Neural-network predictions (not calculations):

| formula | symmetry | theory | rms Fermi velocity ⟨v_F²⟩^(1/2) [×10⁵ m/s] |
|---|---|---|---|
| CuPt4Al4 | P4, #75 | ML-r²SCAN | 7.61 |